crystal & space group & functional & light transmittance τv of a 10 nm layer [%] \\
\hline
YScGaAgRu8 & I4/m, #87 & ML-DFT-r2SCAN & 13.5 \\
Ce3Sc5SiSb4 & Pmn21 & ML-DFT-r2SCAN & 36.7 \\
ordered La2YTe0.5Se1.5As & P-1, #2 & ML-r2SCAN+rVV10 & 73.7 \\
Zr4GaN2 & Cmcm & ML-DFT-r2SCAN & 27.2 \\
VCr3Mn4 & Pmmm, #47 & ML-DFT-r2SCAN & 29.8 \\
HfLa5In4 & P4/mmm, #123 & ML-DFT-r2SCAN & 22.1 \\
Nb4SnB2P & P-6m2 & ML-DFT-r2SCAN & 23.8 \\
LiTi2O2N & P63/mmc & ML-DFT-r2SCAN & 59.4 \\
La4GeCaS2 & P2/m, #10 & ML-r2SCAN+rVV10 & 48.4 \\
Zr2S2Ba & P4/mbm, #127 & ML-DFT-r2SCAN & 39.2 \\
Ti4VBi2F4 & P321, #150 & ML-DFT-r2SCAN & 30.3 \\
La14Ti7V6ReSi14Ru7 & Amm2, #38 & ML-DFT-r2SCAN & 21.5 \\
Dy2Si2Ni6AgPd9 & P4/mbm, #127 & ML-DFT-r2SCAN & 23.4 \\
Sr4Pt2Au5 & P2/m, #10 & ML-DFT-r2SCAN & 39.5 \\
Rh2TiGa & Amm2, #38 & ML-DFT-r2SCAN & 19.1 \\
CaMg4Li3 & P4/mmm, #123 & ML-DFT-r2SCAN & 38.6 \\
Sr2Rh4GeP3 & P-4m2, #115 & ML-DFT-r2SCAN & 39.4 \\
La4Y2Ta3GaCo2C3 & P4/mmm, #123 & ML-DFT-r2SCAN & 25.7 \\
Ni5Ag2Sb & I4/mmm, #139 & ML-DFT-r2SCAN & 28.8 \\
La2Nb4Al2IrPd7 & P4, #75 & ML-DFT-r2SCAN & 23.4 \\
La6Dy9Cu7Se14 & F-43m, #216 & ML-DFT-r2SCAN & 56.9 \\
Zn2FeGa2 & I4_1/amd, #141 & ML-DFT-r2SCAN & 13.7 \\
Ba2IrSi2 & C2/m, #12 & ML-DFT-r2SCAN & 38.1 \\
Pd4CaCoAu2 & P4/mmm & ML-DFT-r2SCAN & 25.3 \\
CaCu4Al6 & P-6m2 & ML-DFT-r2SCAN & 16.6 \\
ScMnFeGe2 & I-4m2, #119 & ML-DFT-r2SCAN & 25.8 \\
BaTiGa2Sn4 & Amm2, #38 & ML-DFT-r2SCAN & 16.6 \\
Ca3Mg2Ni8P10Se3 & P23, #195 & ML-DFT-r2SCAN & 35.6 \\
BaCuGa2 & Cmcm, #63 & ML-DFT-r2SCAN & 33.2 \\
Y6C2Ga3S & C2/m & ML-DFT-r2SCAN & 33.6 \\
V6Pd2Al & C2/m, #12 & ML-DFT-r2SCAN & 16.4 \\
Sc6Fe3P3AuSe4 & C2/m, #12 & ML-r2SCAN+rVV10 & 36.7 \\